formula, space group, case, functional, remark, result
"NaAl glass (atomic ratio Na:Al = 57:43, density 2.895 g/cm³)", -, -, ML-r2SCAN, a learned potential made the glass, DC dielectric constant 14.6
Al₅Ti₃, #12, (001)-oriented surface, ML-r2SCAN, -, surface energy γ 1.48 J m⁻²